All results below come from a machine-learned surrogate that estimates what the named method would give; none is a calculation or measurement. Some random noise has been added.

Estimated r2SCAN | S on the Si sublattice sitting between the Cr film and the Si(111) surface (remark: an idealized interface) | segregation energy per dopant atom | about -2.5 eV
With exchange and correlation described by estimated r2SCAN, the bulk-to-interface transfer energy (dopant energy at the best interface site minus that in the semiconductor) for the Sb/SiGe(110) heterointerface hosting interstitial O (remark: an idealized interface) is -0.52 eV.
The interfacial work of separation (both surfaces relaxed, impurity retained by the one that binds it more strongly) obtained with estimated r2SCAN+rVV10 for Sn(100) on LiF(001) (rock salt structure) with 1/4 ML of C where the two meet (remark: this method failed a lab check: a work of adhesion's change between two substrates) is 0.4 J/m².
This section concerns Mo at an interstitial site in the interfacial region of Mg/Si(111) (remark: an idealized interface), whose segregation energy (best interface site versus semiconductor bulk, negative values favour pile-up) in estimated r2SCAN is -1.0 eV.
The table lists the estimated r2SCAN+rVV10 relaxed work of separation (impurity left on the energetically preferred surface) for the Ni(111)/Ga2O3(0001) (corundum structure) stack with O at a coverage of 2/3 ML between the layers (remark: this method failed a lab check: a work of adhesion's change between two substrates) as about 1.1 J/m².
[estimated HSE06] The total association energy (energy released when the vacancy and all dopants come together, all species neutral) for a vacancy decorated with one Zn and three Sb on adjacent substitutional sites in Si (Fd-3m) is 6.55 eV.
The binding energy (cost of moving the two defects far apart, all species neutral) obtained with estimated HSE06 for the Cu_i defect immediately neighbouring Mn substituting for Ga in GaSb (F-43m) is 0.97 eV.
If estimated HSE06 is used for the Hf interstitial as a nearest neighbour of a single Fe interstitial in silicon, the resulting complex binding energy (sum of the two neutral formation energies minus that of the neutral pair) is 1.5 eV.
Note on Rh(111) on delafossite-type PtCoO2(11-20) with an amount of Cl equivalent to 0.44 ML where the two meet (remark: not checked against measurements): relaxed separation energy per unit area with estimated r2SCAN is 0.8 J/m².
